ML-DFT-HSE06 gives the (13-1) surface of AgBO2 (C2/c) (from the bulk band edges) an ionization potential of 6.3 eV.

ML-r2SCAN+rVV10 predicts that trigonal CsK₂PrSb₂O₆(0001) (P-3) (remark: 4f levels left out) has an ionization potential of 3.9 eV.

ML-DFT-r2SCAN gives tetragonal LaCoGeSi₂ (I4mm) a shear modulus of 70 GPa.

ML-DFT-r2SCAN gives a crystalline Mo₃NbC₄/Al₂O₃ stack, interfacial oxygen 2 nm⁻² (remark: a learned potential made the glass) a unrelaxed work of separation of 2.3 J/m².

ML-DFT-r2SCAN predicts that a single silver impurity atom in hexagonal germanium (P6₃/mmc) has a heat of solution from its element of 1.6 eV.

ML-DFT-r2SCAN predicts that the (100) surface of BaGaIn2 (Cmcm) has a surface energy of 0.6 J/m².

ML-r2SCAN+rVV10 gives a bilayer of PbMgP₂Se₆ (remark: this method failed a lab check) a work of separation of 0.25 J/m².

ML-r2SCAN+rVV10 gives I4/mmm Ca4P2O(110) on Im-3m Fe(110), fit 4 (remark: this method failed a lab check) a work of separation of 1.5 J/m².

ML-DFT-r2SCAN predicts that a neutral Ti vacancy in Sr2TiO4 (I4/mmm) (Ti-rich) has a defect formation energy of 14.7 eV.

ML-DFT-r2SCAN predicts that trigonal Zr₂Rh₆Au intermetallic (P3) has a plasma frequency of 3.5 eV.

ML-r2SCAN+rVV10 gives R-3m RbHoS2(10-14) on Pm-3m SrTiO3(100) (remark: this method failed a lab check) a work of separation of 1.3 J/m².

ML-r2SCAN+rVV10 predicts that TaSi₂(0001) [P6₄22]/BiVO₄(010) [C2/c] (remark: this method failed a lab check) has a work of separation of 1.7 J/m².

ML-r2SCAN+rVV10 predicts that NbSi₂(0001) [P6₂22]/Sr₃P₂O₈(01-12) [R-3m] (remark: this method failed a lab check) has a work of separation of 0.9 J/m².

ML-DFT-r2SCAN gives amorphous Si46Ta41Sc13 oxynitride with 50% N (remark: a learned potential made the glass) a static dielectric constant of 15.

ML-r2SCAN, quasi-harmonic to first order predicts that orthorhombic beryllium zinc tungsten oxide Be₄Zn₁₀W₃O₂₃ (Imm2) has a mean linear thermal expansion at 300 K by r2SCAN of 5 10⁻⁶/K.

ML-DFT-r2SCAN gives Zr15GeO32 (Pm) a mean electron mass of 2.8 electron masses.